Estimated by a model fitted to DFT

| formula | symmetry | system | functional | migration barrier [eV] |
|---|---|---|---|---|
| corundum Al2O3 | R-3c | Pt_i diffusion, singly positive | estimated DFT (r2SCAN) | 1.78 |